Formula	Symmetry	System	Functional	Remark	Result
MgSnSe	P4/nmm	(101) surface	ML-r2SCAN+rVV10	-	workfunction 4.28 eV
Al3 Hf2 Li1	R3̄m	-	ML-r²SCAN	-	shear modulus μ 86 GPa
Ga2 Ir1 Sc4 Zr1	P3̄1m	-	ML-r²SCAN	-	estimated band gap 0.00 eV
N2 W1	P6₄22	-	ML-HSEsol	-	estimated band gap 1.52 eV
amorphous As33Nb10Se42Te15	-	-	ML-r2SCAN with HSE06's shift	a learned potential made the glass; this method failed a lab check	estimated Tauc band gap 1.15 eV
CuInAlTe4	P4/nmm	-	ML-r2SCAN+rVV10	-	estimated band gap 0.00 eV
AgAlCr4S8	F-43m	(100) surface, from the bulk band edges	ML-HSE	-	ionization potential 6.43 eV
amorphous germanium lead bismuth zirconium oxide (Pb/(Ge+Pb+Bi+Zr) = 0.28, Bi/(Ge+Pb+Bi+Zr) = 0.25, Zr/(Ge+Pb+Bi+Zr) = 0.13)	-	-	ML-r2SCAN+rVV10	a learned potential made the glass	mass per unit volume 6.73 g cm⁻³
Lu1 Te2 Tl1	R3̄m	substitutional magnesium on the lutetium site	ML-r2SCAN+rVV10 with HSE06 band edges	further charges may be stable	(−1/0) thermodynamic transition level above the valence band edge 0.00 eV
Na4 O7 V2	P2₁2₁2₁	-	ML-r²SCAN	-	effective mass of electrons 22.4 m₀
Fe1 Ge1 Ru1 Ti1	F4̄3m	neutral missing ruthenium atom, Ru-rich conditions	ML-r²SCAN	-	formation enthalpy 0.82 eV
Ac1 Bi1 O4(100) surface	C2/c	from the bulk band edges	ML-r²SCAN	-	ionization potential 5.65 eV